Machine-learning estimates, not calculations

{"compound": "LiBr(110)/Sr2Ta2O7(010) interface", "method": "estimated r2SCAN+rVV10", "interfacial work of separation [J/m²]": 0.67}
{"compound": "TiB2(0001)/Ni3C(01-12) interface", "method": "estimated r2SCAN+rVV10", "interfacial work of separation [J/m²]": 5.49}
{"compound": "LaSe(100)/HfMo2(110) interface", "method": "estimated r2SCAN+rVV10", "interfacial work of separation [J/m²]": 1.94}
{"compound": "P21/m TaSe3(10-1) on P63/mmc Cd(0001)", "method": "estimated r2SCAN+rVV10", "interfacial work of separation [J/m²]": 0.4}